Predictions of a model fitted to DFT (not simulated directly):

Within ML-r²SCAN, AlCr4Ga4Cu2 (Cm) is found to have a lowest plasma frequency of 1.40 eV.
copper niobium oxide (Cu2Nb9O13) (C2/m) was studied in ML-r²SCAN, where its lowest plasma frequency equals 0.86 eV.
Within ML-r²SCAN, the Zr-Mn-In compound Zr3Mn2In3 (P-42c) is found to have a lowest plasma frequency of 2.02 eV.
Within ML-r²SCAN, the La-Co-Cu compound LaCo2Cu3 (Cmmm) is found to have a lowest plasma frequency of 2.37 eV.
potassium nickel magnesium silicide (K2Ni4MgSi3) (Pbcm) was studied in ML-r²SCAN, where its lowest plasma frequency equals 1.25 eV.
terbium scandium silver phosphide (Tb2Sc4AgP3) (P-4m2) was studied in ML-r²SCAN, where its lowest plasma frequency equals 1.29 eV.
Within ML-r²SCAN, the Y-Os-Ir compound YOsIr (Amm2) is found to have a lowest plasma frequency of 2.75 eV.
HfZr5C4 (C2/m) was studied in ML-r²SCAN, where its lowest plasma frequency equals 2.03 eV.
Within ML-r²SCAN, the Mn-Ga-Ag compound MnGaAg (I4/mmm) is found to have a lowest plasma frequency of 4.41 eV.
Within ML-r²SCAN, the Hf-Fe-Ir compound Hf3FeIr2 (Cmmm) is found to have a lowest plasma frequency of 4.07 eV.
Within ML-r²SCAN, Zr3MgB4C (Pm) is found to have a lowest plasma frequency of 2.17 eV.
Within ML-r²SCAN, the Co-Ru-Al compound Co5RuAl6 (Cmmm) is found to have a lowest plasma frequency of 3.42 eV.